Estimates for ideal, clean interfaces

According to ML-estimated r2SCAN+rVV10, a film of HfIr3(100) (Pm-3m) on LaMg(111) (Pm-3m) has a W_sep of 4.2 J m-2.